A fitted model's guesses for possibly hypothetical materials

ML-r2SCAN+rVV10 with HSE06 band edges gives the F_{Se} defect in arsenic triselenide [No. 14] (remark: further charges may be stable) a (1+/0) level relative to the valence band maximum of 1.0 eV.
ML-r2SCAN+U gives NiMnV2O7 [No. 5] a conduction-band effective mass of 4 mₑ.
ML-r2SCAN+U gives CsVF5 [P-31m] a conduction-band effective mass of 35 mₑ.
ML-HSE06+SOC gives the junction between Si and In0.6875Ga0.3125As0.5625P0.4375, pseudomorphic on Ge(110) (remark: this method failed a lab check) a band offset CBM(In0.6875Ga0.3125As0.5625P0.4375) − CBM(Si) of 0.1 eV.
ML-r2SCAN+rVV10 gives Ni3SbTe2N3 [Immm] an elastic shear modulus of 24 GPa.
ML-r2SCAN+rVV10 gives Sr2LaHfN [No. 123] an intraband plasma frequency of 2.8 eV.
ML-r2SCAN+rVV10 gives a (001)-oriented surface of SbN2F6 [No. 2] an E_surf of 0.1 J/m2.
ML-HSE06 hybrid DFT predicts that Sr2In2BiAsO12 [No. 149] has an estimated energy gap of 3.2 eV.
ML-r2SCAN meta-GGA gives a (001)-oriented surface of CaMg8Ag4 [No. 139] a work function φ of 3.6 eV.
ML-r2SCAN+U predicts that Mn2CrO4 [No. 15] has a conduction-band effective mass of 2.0 mₑ.
ML-r2SCAN+rVV10 with HSE06 band edges predicts that R-3m PdCoO2(0001) on I4/m Ba2CaWO6(110) (remark: this method failed a lab check) has an n-SBH of 1.2 eV.
ML-r2SCAN, from the Fermi surface predicts that Hf2GeC [No. 51] has a mean plasma energy ħω_p of 4.1 eV.
ML-r2SCAN+rVV10 gives LiSr3Al [No. 63] an estimated energy gap of 0.0 eV.
ML-r2SCAN meta-GGA predicts that a-Ga0.5La0.26Al0.24O1.5 (remark: a learned potential made the glass) has an estimated band gap (tail states included) of 3.7 eV.
ML-r2SCAN+rVV10 with HSE06 band edges predicts that ML SnS/W(111) (remark: this method failed a lab check) has an n-SBH of 0.8 eV.
ML-r2SCAN+rVV10 gives a-In2O3-ZrO2-ZnO-HfO2 (30.1 mol% ZrO2, 26.1 mol% ZnO and 13.1 mol% HfO2, balance In2O3) (remark: a learned potential made the glass) an energy of formation of -2.5 eV atom⁻¹.
ML-r2SCAN meta-GGA gives Re solute in Pd at 700 K an intergranular segregation free energy of -0.2 eV.
ML-HSE06 hybrid DFT gives the Sn_{Ga} defect in AgGaSiS4 [No. 82] (remark: further charges may be stable) a (1+/0) level relative to the valence band maximum of 2.2 eV.
ML-r2SCAN meta-GGA predicts that Na4O3S [No. 63] (300 K) has a lattice contribution to thermal conductivity in the isotopically pure limit of 2.1 W/(m K).
ML-r2SCAN+rVV10 gives P4/mmm K2PdCl4(100) on Pnma Ca3AsN(110), fit 3 (remark: this method failed a lab check) an ideal work of separation of 0.8 J/m2.
ML-r2SCAN meta-GGA gives BaPd2Si2 [P-3m1] an electrical resistivity at 300 K of 26 μΩ-cm.
ML-r2SCAN+rVV10 gives AgMgBeAlTe4 [No. 7] (remark: without LO-TO splitting) a top zone-centre optical mode of 415 cm⁻¹.
ML-DD-RSH-CAM gives the V_{Ba} defect in Ba4PtZr2O10 [No. 64] (remark: further charges may be stable) a (0/1−) level relative to the valence band maximum of 1.1 eV.
ML-r2SCAN+U and HSE06 predicts that rubidium nickel fluoride [No. 76] has a static dielectric constant of 6.0.